# Learned estimates of DFT results for known or invented materials

We ran ML-r²SCAN+rVV10 on monolayer MoSSe (Se side down) on Fe(110) and found that its work of adhesion W$_{adh}$ for rigid separation is 1.38 J/m².

When orthorhombic monocalcium gallate [Aea2] (T = 300 K) is calculated with ML-r2SCAN meta-GGA, the k$_L$ (no isotope scattering) is 2.15 W m-1 K-1.

We ran ML-r2SCAN meta-GGA on the (310) tetragonal YbOs$_4$B$_4$ surface [P4$_2$/n] and found that its work function φ is 4.68 eV.

When orthorhombic Pd$_5$Cu$_2$In [Pbam] is calculated with ML-r2SCAN meta-GGA, the predicted E$_{gap}$ is 0.00 eV.

When tetragonal Yb$_4$Si$_8$IrOs$_7$ [P4/nmm] is calculated with ML-r2SCAN meta-GGA, the room-temperature resistivity is 45.7 μΩ-cm.

We ran ML-HSE06 hybrid DFT on Zn2ZrO4 [C2/m] and found that its predicted E$_{gap}$ is 4.49 eV.

We ran ML-r²SCAN+rVV10 on KMnP [P4/nmm] (remark: without LO-TO splitting) and found that its top zone-centre optical mode is 298 cm-1.

We ran ML-r²SCAN+rVV10 on Ca/As site exchange in monoclinic Ca$_8$Cd$_7$As$_6$Se$_6$ [Cm] (charge: 0) and found that its site-exchange energy for two neighboring atoms is 3.80 eV.

When ML α-In$_2$Se$_3$ (tetrahedral In down) in contact with As(01$\bar{1}$2) is calculated with ML-r²SCAN+rVV10, the work of adhesion W$_{adh}$ for rigid separation is 0.28 J/m².

When rhombohedral Ba$_{12}$Mg$_2$NiPd$_{12}$ [R$\bar{3}$m] is calculated with ML-r2SCAN meta-GGA, the heat of formation is -0.48 eV per atom.

When trigonal BaTaSbO$_6$ [P312] is calculated with ML-r²SCAN+U (remark: without LO-TO splitting), the top zone-centre optical mode is 709 cm-1.

When rhombohedral Pb$_3$S$_2$Br$_2$ [R$\bar{3}$m] is calculated with ML-r²SCAN+rVV10, the G-modulus is 13.0 GPa.

When the (20-1) surface of CaAg3Au2 [C2/m] is calculated with ML-r2SCAN meta-GGA, the r²SCAN adsorption energy of S is -1.52 eV.

When orthorhombic TaAsO$_4$ [Pna2$_1$] is calculated with ML-r2SCAN meta-GGA, the ε$_∞$ (r2SCAN) is 4.76.

When the (011) orthorhombic La$_3$Au$_4$Ge$_4$ surface [Immm] is calculated with ML-r2SCAN meta-GGA, the specific surface energy is 0.96 J/m².

When In0.25Ga0.75As0.75Sb0.25/In0.6875Ga0.3125P on GaAs(001) is calculated with ML-HSE06 + spin-orbit coupling (remark: this method failed a lab check), the conduction band lineup (In$_{0.6875}$Ga$_{0.3125}$P measured from In$_{0.25}$Ga$_{0.75}$As$_{0.75}$Sb$_{0.25}$) is 0.14 eV.

When the V$_{\mathrm{Sc}}^{0}$ defect in tetragonal Sc$_5$NiIn$_4$ [P4/mmm] (in the scandium-rich limit) is calculated with ML-r2SCAN meta-GGA, the formation energy is 1.15 eV.

When cubic Tl$_2$TeI$_6$ [Fm$\bar{3}$m] is calculated with ML-HSE06 hybrid DFT, the electronic part of the relative permittivity (ε$_{el}$) is 6.74.

When the TiSi$_2$(010) (Cmcm)/La$_2$O$_2$Se(0001) (P$\bar{3}$m1) interface is calculated with ML-r²SCAN+rVV10 (remark: this method failed a lab check), the work of separation is 1.54 J/m².

When the (1$\bar{1}$0) triclinic Cs$_2$RbSb$_3$Au$_3$I$_6$ surface [P1] is calculated with an ML model of the study of adsorption in HSE06+D4 (starting from r²SCAN+rVV10's structures), the ΔE$_{ads}$(CO) at the HSE06-D4 level is -0.34 eV.

When a β-In$_{0.25}$Ga$_{1.75}$O$_3$/β-Al$_{0.75}$Ga$_{1.25}$O$_3$ heterostructure, (001) orientation, at the in-plane lattice constant of β-Al$_{0.25}$Ga$_{1.75}$O$_3$ is calculated with an ML model of a dielectric-dependent hybrid + spin-orbit coupling (remark: this method failed a lab check), the valence band lineup (β-In$_{0.25}$Ga$_{1.75}$O$_3$ measured from β-Al$_{0.75}$Ga$_{1.25}$O$_3$) is 0.06 eV.

We ran an ML model of a learned potential on amorphous Y72Ga28 oxide and found that its density is 4.82 g/cm³.

We ran ML-r2SCAN meta-GGA on triclinic CuGaMoO$_5$ [P$\bar{1}$] and found that its predicted E$_{gap}$ is 0.75 eV.

We ran ML-r²SCAN+U+rVV10 on cubic CaMn$_3$Sn$_4$O$_{12}$ [Im$\bar{3}$] and found that its predicted E$_{gap}$ is 1.26 eV.